Estimates, from a fitted model

Columns: ML-estimated Debye temperature [kelvin]; ML-estimated rigidity [GPa]; ML-estimated bulk modulus [GPa]; ML-estimated linear thermal expansion coefficient [10⁻⁶/K]; ML-estimated formation energy [eV/atom]
Zr2Ni0.26Fe0.74, 249 26.7 104 10.9 -0.23
Ce0.94Sm0.06Pt2Bi2, 164 30.0 102 13.3 -0.74
KY2Si17, 493 51 86 8.7 -0.16
Cd2Cu3SnIr4O15, 368 60 209 7.5 -1.1
SiAu2, 189 30.6 132 14.8 -0.05
HfSbFe [F-43m, no. 216], 294 63 127 10.0 -0.49
Ir0.93Bi0.4Te1.6, 189 37.6 91 10.4 -0.27
Ba2As3Si5, 322 35.0 57 9.5 -0.58
TaPtGe, 253 56 207 10.1 -0.51
TbSc4Ag, 249 27.4 58 11.9 -0.17
LaGe2Sn2, 228 28.6 64 14.8 -0.49
RuAu, 278 75 218 10.0 0.27
YAl2Rh5, 377 80 183 10.4 -0.8
MnSi2, 729 119 152 11.0 -0.28
Re2Si3Ni3, 389 94 228 10.5 -0.39
Ca2ZnAs2 [Cm], 327 34.6 54 14.6 -1.0